Machine-learning estimates, not calculations

formula & space group & system & functional & result \\
\hline
InGaZnO4 & P2/m & Nb on Ga's site next to interstitial H, an ordered alloy & ML-estimated HSE06 hybrid DFT & binding energy (positive if they attract) (Fermi level at the conduction band's bottom) -0.38 eV \\
HfO$_2$ & Pca2$_1$ & pair made of a tungsten atom occupying a hafnium lattice site and a strontium atom occupying a hafnium lattice site & surrogate HSE06 hybrid DFT & binding energy (positive if they attract) (Sr_Hf(-2) + W_Hf(-1) → Sr_Hf–W_Hf(-3)) -0.11 eV \\